Estimates for ideal, clean interfaces

1. Cmcm HfTe5(010)/Fm-3m Rh(100): ML-estimated r2SCAN+rVV10 work of separation 1.85 J/m²
2. P-421c Pd4S(100)/Fm-3m K2S(110): ML-estimated r2SCAN+rVV10 (remark: this method failed a lab check: work of separation) work of separation 1.27 J/m²
3. W(110) in contact with TaSi2(0001): ML-estimated r2SCAN+rVV10 (remark: this method has passed no lab check, and failed one on pairs that react) work of separation 5.1 J/m²
4. P-4m2 InGaAs2(001) [zincblende (100)] on F-43m AlAs(100): ML-estimated r2SCAN+rVV10 work of separation 1.74 J/m²
5. Pm-3n Cr3Si(111)/P-3m1 TiTe2(0001): ML-estimated r2SCAN+rVV10 work of separation 2.12 J/m²
6. Pm-3m PdCu3(110)/Cmcm KCuO2(110): ML-estimated r2SCAN+rVV10 (remark: this method failed a lab check: work of separation) work of separation 1.31 J/m²
7. P63/mmc Er(10-11)/P63/mmc Hf(0001): ML-estimated r2SCAN+rVV10 work of separation 2.9 J/m²
8. Pmmn RuB2(001)/P6/mmm YCu5(10-10): ML-estimated r2SCAN+rVV10 work of separation 3.39 J/m²
9. I4/mcm Fe2B(001)/I4/mcm Co2B(211): ML-estimated r2SCAN+rVV10 work of separation 4.71 J/m²
10. I4/mmm NbPd3(112)/P63/mmc Al5C3N(0001): ML-estimated r2SCAN+rVV10 (remark: this method failed a lab check: work of separation) work of separation 1.98 J/m²
11. Fm-3m Au(100)/I4/mmm In(001): ML-estimated r2SCAN+rVV10 work of separation 2.12 J/m²
12. Cmcm SrSn(001)/P-6m2 NbN(10-10): ML-estimated r2SCAN+rVV10 work of separation 1.23 J/m²
13. P4/nmm CuMnAs(100)/Pm-3n Nb3Au(100): ML-estimated r2SCAN+rVV10 work of separation 3.04 J/m²
14. Fm-3m PtIn2(110)/Pa-3 PdSb2(110): ML-estimated r2SCAN+rVV10 work of separation 1.78 J/m²
15. P42/mnm SnO2(110)/Pbcn AlTaO4(010): ML-estimated r2SCAN+rVV10 work of separation 1.11 J/m²
16. Pbcn MgTe2O5(010) on P63/mmc InSe(0001): ML-estimated r2SCAN+rVV10 work of separation 0.24 J/m²